Estimated by a model fitted to DFT

We ran ML-HSE06 on a complex of indium at a zirconium site and tantalum on the zirconium site in monoclinic ZrO2 (space group P21/c) and found that its binding energy for E_F pinned at the conduction band's bottom is 0.06 eV.

We ran estimated HSE06 on diffusing Cr interstitials, q = 0 in Si2N2O (orthorhombic) and found that its diffusion barrier is 0.39 eV.

When a complex of an extra, interstitial C atom and a Ni interstitial in silicon is calculated with ML-HSE06, the binding energy of the complex formed via C_i(-1) + Ni_i(0) → C_i–Ni_i(-1) is 0.92 eV.

We ran ML-estimated HSE06 on the nearest-neighbour pair of a single Na atom replacing Hf and the Ta_Hf substitutional defect in HfZrO4 (space group Pc) (an ordered alloy) and found that its energy gain upon Na_Hf(0) + Ta_Hf(+1) → Na_Hf–Ta_Hf(+1) is 0.24 eV.